Estimates, from a fitted model

Columns: ML-estimated thermal conductivity [W/(m K)]; ML-estimated Young's modulus [GPa]; ML-estimated melting temperature [kelvins]; ML-estimated formation enthalpy [eV/atom]; ML-estimated volume per atom [Å³]
Na₄GaRe₃O₁₄ = 1.5 49 891 -1.91 14.69
Ce6Be23Sb = 11 160 1863 -0.24 13.74
Sn₃Cl₂ = 1.9 29 567 -0.63 28.8
NaGaTi₂O₆ = 3.2 170 1551 -2.85 11.48
Mg₂In₂TlCrSe₇ = 0.77 49 1137 -0.86 25.7
Rb9YS6 = 0.9 24 1145 -1.45 35.3
KAsP₂Pb₃S₁₀ = 0.58 33 914 -0.55 24.6
Ba2MnZn2P2O2 = 2.0 110 1529 -1.59 18.67
Al₂GeO₅ = 8 240 1983 -2.93 10.66
CrBaSe₃ = 0.67 52 1384 -1.31 24.8
SrFe2As1.34P0.66 = 3.1 110 1571 -0.70 18.21
Eu₀.₆Ba₃.₄As₂.₆ = 1.0 46 1655 -1.29 36.1
Cs₀.₈₅Rb₀.₁₅Br = 0.66 20 874 -2.09 40.3
PrYbS3 = 1.3 90 1829 -2.28 22.9
monoclinic K₃InAs₂ (No. 14) = 1.2 26 981 -0.56 33.2
K₂₁Rb₁.₅Tl₁.₅Te₁₂O₁₆ = 0.8 27 921 -1.39 28.7